Properties predicted by machine learning for possibly hypothetical materials.

At the ML-DFT (r2SCAN) level, the (061) facet of orthorhombic Mn4Ga2C [Pbam, no. 55] shows a γ_surf of 1.52 J/m^2.
At the ML-r2SCAN+rVV10 level, tetragonal Pb4SiTe5 [I4/m, no. 87] shows an E_form of -0.29 eV per atom.
According to ML-DFT (r2SCAN), the (100) facet of tetragonal BeZrN2 [P41212, no. 92] has an ionization potential of 4.86 eV.
At the ML-hybrid DFT (HSE06) level, a substitutional Br impurity at the Te site in rhombohedral FrBiTe2 [R-3m, no. 166] (remark: further charges may be stable) shows a (0/+) CTL above the VBM of 1.34 eV.
At the ML-r2SCAN+rVV10 level, the (011) facet of triclinic C24H16F4N2O4 [P-1, no. 2] shows a γ_surf of 0.14 J/m^2.
According to ML-DFT (r2SCAN), the (110) facet of triclinic Cu3PSe2S2 [P1, no. 1] has a γ_surf of 0.29 J/m^2.
According to ML-r2SCAN+rVV10, a-B-Zn-O (cation ratio B:Zn = 74:26) (remark: a learned potential made the glass) has an E of 52.3 GPa.
At the ML-r2SCAN+D3 level, amorphous silicon-selenium-sulfur (15 at.% Si, 73 at.% Se and 12 at.% S) (remark: a learned potential made the glass) shows a formation energy of -0.15 eV per atom.
At the ML-DFT (r2SCAN) level, crystalline Tc on amorphous HfO2 (remark: a learned potential made the glass) shows an ideal work of separation with unrelaxed surfaces of 2.20 J/m^2.
According to ML-DFT (r2SCAN), tetragonal Ti4Os [I4/m, no. 87] has a bulk modulus B of 150 GPa.
At the ML-DFT (r2SCAN) level, crystalline Ga3W on amorphous HfO2 with 2 O/nm² between them (remark: a learned potential made the glass) shows an ideal work of separation with unrelaxed surfaces of 1.77 J/m^2.
At the ML-HSE06 + SOC level, In0.375Al0.625As0.375P0.625/In0.6875Al0.3125As on In0.25Al0.75As(001) (remark: this method failed a lab check) shows a CBO (In0.6875Al0.3125As relative to In0.375Al0.625As0.375P0.625) of -0.37 eV.
At the ML-HSE06 + SOC level, the In0.5625Ga0.4375As0.125P0.875/AlAsP (P content 87.5%) heterojunction, pseudomorphic on GaAs(001) (remark: this method failed a lab check) shows a VBO (In0.5625Ga0.4375As0.125P0.875 relative to AlAs0.125P0.875) of 0.48 eV.
At the ML model of a learned potential level, a-Si31.9Y3.3La1.9O45.3N17.6 shows a mass per unit volume of 3.00 g/cc.
At the ML-r2SCAN+rVV10 level, amorphous Al66In34 oxide (remark: a learned potential made the glass) shows a formation energy of -2.71 eV per atom.
At the ML-r2SCAN+rVV10 level, monoclinic Bi4VCl5 [C2/m, no. 12] shows an E_form of -0.96 eV per atom.
At the ML-DFT (r2SCAN) level, a neutral missing Sn atom in orthorhombic IrCu48Sn15 [Fmm2, no. 42] (under tin-rich conditions) shows a defect formation enthalpy ΔHf of 0.83 eV.
According to ML-HSE06 + SOC, In0.125Ga0.875As/Al0.8125Ga0.1875As0.8125Sb0.1875 on GaAs(110) (remark: this method failed a lab check) has a CBO (Al0.8125Ga0.1875As0.8125Sb0.1875 relative to In0.125Ga0.875As) of 0.18 eV.
At the ML-DFT (r2SCAN) level, hexagonal PrO(NO3) [P-62c, no. 190] shows a r2SCAN electronic dielectric constant of 3.43.
At the ML-r2SCAN+rVV10 with HSE06 band edges level, a Pt3Si (110)/CuBSe2 (101) Schottky contact, coincidence cell 3 (remark: this method failed a lab check) shows an n-type barrier height of 1.82 eV.
According to ML-DFT (r2SCAN), tetragonal SrSiCuAs2 [I-4m2, no. 119] has a shear modulus μ of 22.7 GPa.
At the ML-DFT (r2SCAN) level, a film of PdAl on amorphous HfO2 (remark: a learned potential made the glass) shows an ideal work of separation with unrelaxed surfaces of 1.76 J/m^2.
According to ML-DFT (r2SCAN), the (10-14) facet of rhombohedral Sc3GaO6 [R-3, no. 148] has an ionization potential of 5.94 eV.
According to ML-r2SCAN+rVV10, Mg15Ti16OsO48 [R3] has a shear modulus μ of 90 GPa.